ML estimates for real and hypothetical materials:

Q: What does ML-r2SCAN+U give for Mg1 Ni1 O8 Pd3 in R-3m, rhombohedral (at 300 K)?
A: The κL (isotopically pure) is 29.2 W m⁻¹ K⁻¹.

Q: What does ML-r2SCAN+rVV10 give for Cs2 Na2 Se4 Zr1 in C222, orthorhombic?
A: The κL (avg., isotopically pure, 300 K, r2SCAN-BTE) is 0.61 W m⁻¹ K⁻¹.

Q: What does ML-r²SCAN give for Ag1 F6 Li1 Pd1 in P-31c, trigonal?
A: The κL (avg., isotopically pure, 300 K, r2SCAN-BTE) is 1.69 W m⁻¹ K⁻¹.

Task: estimate the ML-r2SCAN+rVV10 result for Pb2 Sb2 Te5 in P-3m1, trigonal (at 300 K).
Answer: κL (isotopically pure) 1.07 W m⁻¹ K⁻¹